Estimated by a model fitted to DFT

BaZrN2(001) covered by Ta(110) by estimated r2SCAN+rVV10 (remark: this method failed a lab check: work of separation) → separation work 0.96 J m-2
Fm-3m RbH(110) on Fd-3m ZnRh2O4(110) by estimated r2SCAN+rVV10 → separation work 1.99 J m-2
TmAu(110) covered by Ru(0001) by estimated r2SCAN+rVV10 → separation work 3.66 J m-2
K2O(111) covered by Os(0001) by estimated r2SCAN+rVV10 (remark: this method failed a lab check: work of separation) → separation work 0.76 J m-2
HgCdO2(11-1) covered by CaZnF4(101) by estimated r2SCAN+rVV10 → separation work 0.83 J m-2
Cr2AlC(0001) covered by TiB2(0001) by estimated r2SCAN+rVV10 → separation work 5.94 J m-2
I4/mcm Ta2Si(112) on Pm-3m Ni3Si(111) by estimated r2SCAN+rVV10 → separation work 4.57 J m-2
YSe(100) covered by Hf3AlN(021) by estimated r2SCAN+rVV10 → separation work 1.71 J m-2
SrMoO4(112) covered by Pt3Te4(0001) by estimated r2SCAN+rVV10 (remark: this method failed a lab check: work of separation) → separation work 0.34 J m-2
MgI2(0001) covered by tetragonal MoO2(101) by estimated r2SCAN+rVV10 (remark: this method failed a lab check: work of separation) → separation work 0.31 J m-2
Pm-3m Ni3Si(111) on I4/mmm ZrH2(112) by estimated r2SCAN+rVV10 → separation work 2.82 J m-2
SrSi6N8(100) covered by PdHg(101) by estimated r2SCAN+rVV10 (remark: this method failed a lab check: work of separation) → separation work 1.47 J m-2